Q: What does ML-r²SCAN+rVV10 give for Ag2HgPd2 (space group I4/mmm)?
A: The predicted energy gap is 0.00 eV.

Q: What does ML-r²SCAN+U give for yttrium nickelate (space group #167)?
A: The predicted energy gap is 0.00 eV.

Task: estimate the ML-GGA-PBEsol result for intermetallic Ta4Co3 (space group #136).
Answer: predicted energy gap 0.00 eV

Q: What does ML-r²SCAN give for the calcium osmium oxide CaOs2O6 (space group #26)?
A: The predicted energy gap is 0.36 eV.

Task: estimate the ML-r²SCAN+U result for Cu8Se3SO16 (space group #9).
Answer: predicted energy gap 1.33 eV

Task: estimate the ML-r²SCAN result for LiPd2As (space group Fm-3m).
Answer: predicted energy gap 0.00 eV

Task: estimate the ML-B3LYP result for the samarium tantalum oxide Sm3TaO7 (space group #224) (remark: 4f levels left out).
Answer: predicted energy gap 5.08 eV

Q: What does ML-r²SCAN give for PtSiO4 (space group #166)?
A: The predicted energy gap is 2.46 eV.